Approximate values: calculated results with some random noise added.

Estimated VBO (MoSeS − GaSe) for GaSe on MoSeS (remark: this method failed a lab check: barrier for holes) (approximate r2SCAN+rVV10 with HSE06 band edges): about 0.09 eV.
Going by approximate r2SCAN+rVV10, the ideal work of separation (W_sep) for an Os(0001) coating on Ca-terminated CaTiO3(010) (orthorhombic perovskite structure) (remark: this method failed a lab check: a work of adhesion's change between two substrates) should be 0.93 J/m^2.
For a pair made of the O self-interstitial and W at the Hf position in HfZrO4 (Pc, ordered alloy structure) (remark: W_Hf–O_i(-5) may not be converged; some electrons of W_Hf–O_i(-5) may be the host's own; W_Hf–O_i(-6) may not be converged; some electrons of W_Hf–O_i(-6) may be the host's own), we find the approximate PBE0 (5−/6−) transition level above the valence band to be 5.48 eV.
Note on Al on Hf's site next to interstitial Cu in monoclinic HfO2 (P21/c): metastable (0/−) acceptor level below the conduction band with approximate HSE is about 0.0 eV.
Modelling a pair made of H at an interstitial site and a vacant Al site in wurtzite AlN with approximate HSE, one finds that the (−/2−) double acceptor level below the conduction band is about 3.18 eV.
Method: approximate r2SCAN (Ansatz, on a learned potential's structure, coarse mesh); property: E_seg per defect; structure: a Σ5(310) grain boundary in Mo with S in hole 1 and S in hole 3; value: -2.5 eV.
The approximate r²SCAN prediction for the upper-bound migration barrier for 3D percolation of diffusion of Ti-site La via Ti vacancies in anatase TiO2 (I41/amd, q = -5) is about 2.34 eV.
When the In0.5Al0.5P/AlAs interface, coherently strained to (001)-oriented GaAs is treated with approximate HSE06+SOC, the CBO (AlAs − In0.5Al0.5P) is about -0.01 eV.
